Estimates for ideal, clean interfaces

{"formula": "Tl(0001)/TiO2(110) (brookite structure)", "xc": "ML-r2SCAN+rVV10", "remark": "this method failed a lab check: a work of adhesion's change between two substrates", "interfacial work of separation [J/m^2]": 0.64}
{"formula": "hexagonal Ru(10-10)/hexagonal CdSe(10-10) interface", "xc": "ML-r2SCAN+rVV10", "remark": "this method failed a lab check: work of separation", "interfacial work of separation [J/m^2]": 2.06}